Output of a DFT surrogate for materials that may not exist (not first-principles results)

ML-HSE06 run on AlCr7O12 (01-12) [R3], from the bulk band edges finished: ionization energy = 6.66 eV